Hf2Zr4In2Ga3Pd (Immm)
functional: ML-r2SCAN meta-GGA
bulk modulus: 120 GPa

La<sub>6</sub>Ni<sub>4</sub>SbO<sub>15</sub> (I-43m)
functional: ML-r²SCAN, quasi-harmonic to first order
mean linear thermal expansion at 300 K by r2SCAN: 11 10⁻⁶/K

amorphous B48Si34Zr18 oxide
functional: ML-r²SCAN+rVV10
remark: a learned potential made the glass
Young's modulus: 50 GPa

Po2Se (P63mc)
functional: ML-r²SCAN+rVV10
mean electron mass: 0.10 electron masses